## ScPO4 (P-421m, #113), V_O (q = 0) center, O-rich limit
ML-r²SCAN results
formation energy E_f: 4.80 eV

## (001)-oriented TiTeO5 surface (P4/n, #85)
ML-r²SCAN+U+rVV10 results
surface formation energy: 0.87 J m⁻²

## AlAs0.0625Sb0.9375/In0.75Ga0.25As0.375Sb0.625 on InP(110)
ML-HSE06 with spin–orbit coupling results
remark: this method failed a lab check
barrier height for holes going from AlAs0.0625Sb0.9375 to In0.75Ga0.25As0.375Sb0.625: -0.41 eV

## V3Cu4 (Immm, #71)
ML-LDA results
G: 68 GPa

## Ni (P63/mmc, #194), La as a dilute alloying solute
ML-r²SCAN results
enthalpy of solution from the pure element: 1.88 eV

## ZnGa2GeN4 (I-42m, #121), Al_Zn center
ML-HSE06 results
remark: further charges may be stable
(0/1+) thermodynamic transition level above the valence band edge: 3.02 eV

## Fe(110)/Ca-terminated CaZrO3(010)
ML-r²SCAN+rVV10 results
remark: this method failed a lab check
reversible work per unit area to separate the interface into two free surfaces: 1.43 J m⁻²

## (011)-oriented V3Ni4Si4 surface (Immm, #71)
ML-r²SCAN results
surface formation energy: 2.22 J m⁻²